Surrogate-model predictions for materials that may not exist

| Formula | Theory | Remark | Static relative permittivity |
|---|---|---|---|
| amorphous La₂₃.₅Al₁₁.₈Zr₃.₉O₆₀.₈ | ML-r²SCAN | a learned potential made the glass | 20.9 |